We used a machine-learned model to estimate what the named method would give for every value below; these are not calculations or measurements. Some random noise has been added.

With surrogate HSE06, the binding energy (cost of moving the two defects far apart, all species neutral) for the 1NN complex of Br occupying one C site with interstitial Al in C is about 0.5 eV.
Checked the surrogate HSE06 neutral-pair binding energy for interstitial Pt paired with the Au-on-Mo substitution at nearest-neighbour distance in bulk 2H-MoS2 and got about 1.2 eV.
In the surrogate HSE06 description of the P-on-C substitution immediately neighbouring the Mn_C substitutional defect in C (Fd-3m), the neutral-pair binding energy (positive when the pair is more stable than its separate neutral parts) is 3.54 eV.
Surrogate HSE06 | a complex of substitutional Sr on the B site and an interstitial F atom at nearest-neighbour separation in bulk hexagonal BN (remark: all defects neutral) | binding energy | 2.0 eV
The binding energy (energy released when two neutral defects form a neutral pair) for a single H atom replacing O and substitutional C on the Zr site side by side in zircon, ZrSiO4, according to surrogate HSE06, is 0.9 eV.
With the surrogate HSE06 functional, the neutral binding energy (referenced to the two isolated neutral defects, positive if pairing is favoured) for an extra Hf atom on the monolayer paired with a single Pd adatom at nearest-neighbour distance in monolayer WS2 works out to about 1.7 eV.
For the nearest-neighbour configuration of one N atom in an interstitial position and Fe at an interstitial site in wurtzite AlN, we find the surrogate HSE06 pair binding strength (energy by which the neutral pair lies below its separate neutral constituents) to be about 3.8 eV.
Within surrogate HSE06, the defect binding energy (pair and separate parts all uncharged, positive means bound) for P at a site normally held by Se directly beside substitutional N on the Se site in bulk 2H-WSe2 comes to about 0.6 eV.
The surrogate HSE06 result for the binding energy (separated minus paired, all defects neutral) of the first-neighbour pair formed by an interstitial B atom and one Cl atom in place of a host C atom in 4H-SiC is 0.4 eV.
The defect binding energy (pair and separate parts all uncharged, positive means bound) obtained with surrogate HSE06 for SrTiO3 (I4/mcm) with the W_i defect sitting right next to Al at an interstitial site is 1.3 eV.
We report the surrogate HSE06 binding energy (cost of moving the two defects far apart, all species neutral) for the Fe_W substitutional defect next to a single Cr adatom in monolayer WS2 as 4.1 eV.
For the nearest-neighbour pair of the B_i defect and the Bi_S substitutional defect in MoS2 (P63/mmc), the surrogate HSE06 binding energy (separated minus paired, all defects neutral) is about 1.3 eV.
We report the surrogate HSE06 neutral complex binding energy for Si3N4 with the Zn interstitial sitting right next to a single C atom replacing N as about 4.96 eV.
The surrogate HSE06 binding energy (energy released when two neutral defects form a neutral pair) for a complex of Be substituting for W and Cl on the Se sublattice at nearest-neighbour separation in bulk 2H-WSe2 is 2.1 eV.
For a single Nb interstitial paired with a single La atom replacing Sc at nearest-neighbour distance in bixbyite Sc2O3, we find the surrogate HSE06 pair binding energy (energy of the isolated neutral defects minus that of the neutral pair) to be 0.4 eV.
